Estimates for ideal, clean interfaces

Within ML-r2SCAN+rVV10, Rh (111) [Fm-3m] grown on Nb₆C₅ (021) [C2/m] is found to have a separation work of 4 J m⁻².

ZnSe (110) [F-43m] grown on LiO (0001) [P6₃/mmc] was studied in ML-r2SCAN+rVV10, where its separation work equals 0.5 J m⁻².

Within ML-r2SCAN+rVV10, LaH₂ (110) [Fm-3m] grown on RuB₂ (110) [Pmmn] is found to have a separation work of 2.1 J m⁻².

SrZrO₃ (010) [Pnma] grown on KMgH₃ (100) [Pm-3m] was studied in ML-r2SCAN+rVV10, where its separation work equals 0.9 J m⁻².

Within ML-r2SCAN+rVV10, TiIr₃ (100) [Pm-3m] grown on BaCu₄S₃ (010) [Cmcm] (remark: this method failed a lab check: work of separation) is found to have a separation work of 2.2 J m⁻².

Within ML-r2SCAN+rVV10, Hf₃Si₂ (110) [P4/mbm] grown on TiAl₃ (001) [I4/mmm] is found to have a separation work of 3.7 J m⁻².

Pm-3m ThRh3(100) on Fm-3m NbN(100) was studied in ML-r2SCAN+rVV10, where its separation work equals 3.6 J m⁻².

I-42m Ag2BaGeS4(001) on I4/mmm Ba2HfS4(001) was studied in ML-r2SCAN+rVV10, where its separation work equals 0.6 J m⁻².

InBi (102) [P4/nmm] grown on RuGa₂ (111) [Fddd] was studied in ML-r2SCAN+rVV10 (remark: this method failed a lab check: work of separation), where its separation work equals 1.3 J m⁻².

Within ML-r2SCAN+rVV10, TaRu (101) [P4/mmm] grown on Bi₂Te₂Se (0001) [R-3m] (remark: this method failed a lab check: work of separation) is found to have a separation work of 1.5 J m⁻².

V₂GaC (0001) [P6₃/mmc] grown on ThIr₅ (10-10) [P6/mmm] was studied in ML-r2SCAN+rVV10, where its separation work equals 5.6 J m⁻².

Pd (001) on top of Si-terminated X1 oxyorthosilicate-type La₂SiO₅ (010) was studied in ML-r2SCAN+rVV10 (remark: this method failed a lab check: a work of adhesion's change between two substrates), where its ideal work of separation (W_sep) equals 1 J m⁻².

Ge (110) [Fd-3m] grown on MoO₃ (100) [Pnma] was studied in ML-r2SCAN+rVV10, where its separation work equals 0.7 J m⁻².

Within ML-r2SCAN+rVV10, P-3m1 Sc2C(0001) on Pm-3m CoGa(111) is found to have a separation work of 3.4 J m⁻².

Within ML-r2SCAN+rVV10, Na (110) on top of trigonal boria-type B₂O₃ (01−11) (remark: this method failed a lab check: a work of adhesion's change between two substrates) is found to have an ideal work of separation (W_sep) of 0.5 J m⁻².

VN (100) [Fm-3m] grown on Nd₂O₂S (0001) [P-3m1] was studied in ML-r2SCAN+rVV10 (remark: this method failed a lab check: work of separation), where its separation work equals 1 J m⁻².

NiGe (011) [Pnma] grown on IrSi (011) [Pnma] was studied in ML-r2SCAN+rVV10, where its separation work equals 3.4 J m⁻².

Na (110) on top of FeSi-type RhSi (110) was studied in ML-r2SCAN+rVV10 (remark: this method has passed no lab check, and failed one on pairs that react), where its ideal work of separation (W_sep) equals 1.6 J m⁻².

P63/mmc YSF(0001) on R-3m Ba2NF(0001) was studied in ML-r2SCAN+rVV10, where its separation work equals 1.3 J m⁻².

Within ML-r2SCAN+rVV10, TaSb₂ (001) [C2/m] grown on MoSi₂ (001) [I4/mmm] is found to have a separation work of 3 J m⁻².

Within ML-r2SCAN+rVV10, GaS (0001) [P6₃/mmc] grown on Sr₂PdO₃ (001) [Immm] is found to have a separation work of 0.4 J m⁻².

Sn (100) on top of orthorhombic perovskite-type SrSnO₃ (001) was studied in ML-r2SCAN+rVV10 (remark: this method failed a lab check: a work of adhesion's change between two substrates), where its ideal work of separation (W_sep) equals 1.2 J m⁻².

CuZn (110) on top of Re-terminated rhenium diboride-type ReB₂ (0001) was studied in ML-r2SCAN+rVV10 (remark: this method has passed no lab check, and failed one on pairs that react), where its ideal work of separation (W_sep) equals 3.9 J m⁻².

MgPd (111) [Pm-3m] grown on Ni₂In₃ (01-11) [P-3m1] was studied in ML-r2SCAN+rVV10, where its separation work equals 2.4 J m⁻².

Within ML-r2SCAN+rVV10, Cu₆Sn₅ (110) [C2/c] grown on SrCaSi (001) [Pnma] (remark: this method failed a lab check: work of separation) is found to have a separation work of 1.7 J m⁻².